## IZO glass (In:Zn = 78:22)
ML-r2SCAN with HSE06's shift results
remark: a learned potential made the glass; this method failed a lab check
refractive index at 633 nm: 2.166

## titanium germanium niobium oxide glass (Ge/(Ti+Ge+Nb) = 0.35, Nb/(Ti+Ge+Nb) = 0.16)
ML-r2SCAN with HSE06's shift results
remark: a learned potential made the glass; this method failed a lab check
refractive index at 633 nm: 2.084

## barium aluminum oxide glass (Al/(Ba+Al) = 0.36)
ML-r2SCAN with HSE06's shift results
remark: a learned potential made the glass; this method failed a lab check
refractive index at 633 nm: 1.838

## aluminum yttrium tantalum oxide glass (Y/(Al+Y+Ta) = 0.34, Ta/(Al+Y+Ta) = 0.17)
ML-r2SCAN with HSE06's shift results
remark: a learned potential made the glass; this method failed a lab check
refractive index at 633 nm: 1.886

## non-crystalline Au7C3 (ρ = 2.106 g/cm³)
ML-r2SCAN with HSE06's shift results
remark: a learned potential made the glass; this method failed a lab check
refractive index at 633 nm: 2.580

## Ge-Sn-Si-O glass (cation ratio Ge:Sn:Si = 74:20:6)
ML-r2SCAN with HSE06's shift results
remark: a learned potential made the glass; this method failed a lab check
refractive index at 633 nm: 1.721

## SiC0.106N0.071 glass (ρ = 2.227 g/cm³)
ML-r2SCAN with HSE06's shift results
remark: a learned potential made the glass; this method failed a lab check
refractive index at 633 nm: 3.93

## aluminum zinc indium oxide glass (Zn/(Al+Zn+In) = 0.3, In/(Al+Zn+In) = 0.19)
ML-r2SCAN with HSE06's shift results
remark: a learned potential made the glass; this method failed a lab check
refractive index at 633 nm: 1.831